ML-r²SCAN+U and HSE06 gives NiZrO₃ (P2₁/c) a high-frequency dielectric constant of 4.6.
ML-r²SCAN and r²SCAN+rVV10 predicts that LiNdSiTe₄ (P2₁) has a high-frequency dielectric constant of 7.7.